Surrogate-model predictions

formula	theory	remark	result
AuSn$_{4}$ (010) (Ccce)/Ni$_{2}$B (101) (I4/mcm) junction	estimated r²SCAN+rVV10	-	work of separation (WoS) 2.6 J/m²
ZnRh$_{2}$O$_{4}$ (100) (Fd-3m)/MgSiAs$_{2}$ (001) (I-42d) junction	estimated r²SCAN+rVV10	-	work of separation (WoS) 3.6 J/m²
Ti$_{8}$C$_{5}$ (01-12) (R-3m)/LiGa (110) (Fd-3m) junction	estimated r²SCAN+rVV10	-	work of separation (WoS) 1.8 J/m²
Co-terminated CoSi (111) (FeSi structure)/Co (0001) interface	estimated r²SCAN+rVV10	this method has passed no lab check, and failed one on pairs that react	interfacial cleavage energy 3.7 J/m²
ZrSi$_{2}$ (001) (Cmcm)/SnSb$_{2}$Te$_{4}$ (0001) (R-3m) junction	estimated r²SCAN+rVV10	this method failed a lab check: work of separation	work of separation (WoS) 0.7 J/m²
CoAl$_{2}$O$_{4}$ (111) (Fd-3m)/Ta$_{2}$O$_{5}$ (100) (C2/c) junction	estimated r²SCAN+rVV10	-	work of separation (WoS) 1.8 J/m²
Cu$_{2}$ZnSnSe$_{4}$ (001) (I-4)/CaHBr (001) (P4/nmm) junction	estimated r²SCAN+rVV10	-	work of separation (WoS) 0.3 J/m²
ZrB$_{2}$ (0001) (P6/mmm)/MoO$_{3}$ (100) (Pnma) junction	estimated r²SCAN+rVV10	this method failed a lab check: work of separation	work of separation (WoS) 4.4 J/m²
Ti$_{3}$SiC$_{2}$ (0001) (P6$_{3}$/mmc)/NbTe$_{4}$ (111) (P4/mcc) junction	estimated r²SCAN+rVV10	-	work of separation (WoS) 3 J/m²
Ta$_{2}$Si (101) (I4/mcm)/Cu (100) (Fm-3m) junction	estimated r²SCAN+rVV10	-	work of separation (WoS) 3.9 J/m²
Gd$_{2}$BiO$_{2}$ (101) (I4/mmm)/SmRh (110) (Pm-3m) junction	estimated r²SCAN+rVV10	-	work of separation (WoS) 1.6 J/m²
N-terminated Ta$_{2}$N (11−21) (ε-Fe2N structure)/Pb (111) interface	estimated r²SCAN+rVV10	this method has passed no lab check, and failed one on pairs that react	interfacial cleavage energy 0.9 J/m²
Cd (10-11) (P6$_{3}$/mmc)/BP (110) (F-43m) junction	estimated r²SCAN+rVV10	this method failed a lab check: work of separation	work of separation (WoS) 1.3 J/m²
Nb$_{3}$Au (110) (Pm-3n)/ScPO$_{4}$ (100) (I4$_{1}$/amd) junction	estimated r²SCAN+rVV10	this method failed a lab check: work of separation	work of separation (WoS) 1.4 J/m²
MnO$_{2}$ (100) (P4$_{2}$/mnm)/PbS (100) (Fm-3m) junction	estimated r²SCAN+rVV10	-	work of separation (WoS) 0.8 J/m²
BaWO$_{4}$ (101) (scheelite structure)/Zr (0001) interface	estimated r²SCAN+rVV10	this method failed a lab check: a work of adhesion's change between two substrates	interfacial cleavage energy 1 J/m²
WB$_{2}$ (0001) (P6$_{3}$/mmc)/TlI (010) (Cmcm) junction	estimated r²SCAN+rVV10	this method failed a lab check: work of separation	work of separation (WoS) 1.2 J/m²
MoN (11-20) (P6$_{3}$mc)/GaN (11-20) (P6$_{3}$mc) junction	estimated r²SCAN+rVV10	this method failed a lab check: work of separation	work of separation (WoS) 2.6 J/m²
R-3m MgCN2(01-12) on Pnma SrCaSi(001)	estimated r²SCAN+rVV10	-	work of separation (WoS) 0.7 J/m²
YB$_{12}$ (100) (Fm-3m)/YMg (100) (Pm-3m) junction	estimated r²SCAN+rVV10	-	work of separation (WoS) 3.7 J/m²
IrGe$_{4}$ (10-11) (P3$_{1}$21)/Cu$_{3}$AsS$_{4}$ (110) (Pmn2$_{1}$) junction	estimated r²SCAN+rVV10	this method failed a lab check: work of separation	work of separation (WoS) 1 J/m²
Ti-terminated Ti$_{2}$AlC (0001) (211 MAX structure)/AgMg (110) interface	estimated r²SCAN+rVV10	this method has passed no lab check, and failed one on pairs that react	interfacial cleavage energy 3.1 J/m²
YSi (001) (Cmcm)/YSF (0001) (P6$_{3}$/mmc) junction	estimated r²SCAN+rVV10	this method failed a lab check: work of separation	work of separation (WoS) 1.1 J/m²
YGe (010) (Cmcm)/Ca$_{2}$AsI (0001) (R-3m) junction	estimated r²SCAN+rVV10	this method failed a lab check: work of separation	work of separation (WoS) 0.5 J/m²
orthorhombic Ca2SiO4 (100)/tetragonal Cu2ZnGeS4 (001) junction	estimated r²SCAN+rVV10	-	work of separation (WoS) 0.7 J/m²
LaRu$_{2}$ (100) (Fd-3m)/Po (100) (Pm-3m) junction	estimated r²SCAN+rVV10	-	work of separation (WoS) 2.2 J/m²
Ru$_{2}$Si (010) (Pnma)/C (110) (Fd-3m) junction	estimated r²SCAN+rVV10	this method failed a lab check: work of separation	work of separation (WoS) 4.5 J/m²
Mg (10-10) (P6$_{3}$/mmc)/TbMg (110) (Pm-3m) junction	estimated r²SCAN+rVV10	-	work of separation (WoS) 1.4 J/m²
Pnnm CrB4(101) on Pm-3m TbMg(100)	estimated r²SCAN+rVV10	-	work of separation (WoS) 3.7 J/m²
Co$_{2}$FeAl (100) (Fm-3m)/PbTiO$_{3}$ (110) (Pm-3m) junction	estimated r²SCAN+rVV10	this method failed a lab check: work of separation	work of separation (WoS) 2 J/m²
Ta (100) (Im-3m)/NbTe$_{4}$ (100) (P4/mcc) junction	estimated r²SCAN+rVV10	-	work of separation (WoS) 2.8 J/m²
I4/mmm MoSi2(101) on I4/mcm CuAl2(110)	estimated r²SCAN+rVV10	-	work of separation (WoS) 3 J/m²